Machine-learning estimates, not calculations

[estimated hybrid DFT (HSE06)] HfO2 (Pca21), Zr on Hf's site next to interstitial Fe: binding energy for neutral pair from neutral constituents (positive = bound) = 0.07 eV